# Estimates from a network trained on simulations for known or invented materials (not first-principles results)

Crystal	Space group	Functional	Interband ε2 (5 eV)
orthorhombic Mn6CoOs	Cmmm	ML-DFT-r2SCAN	8.5
tetragonal Sr2MgPd4Zn3	P-4m2	ML-DFT-r2SCAN	3.33
hexagonal ZrInAl	P6_3/mmc	ML-DFT-r2SCAN	12.5
DyMgZnGe2	I-4m2	ML-DFT-r2SCAN	8.6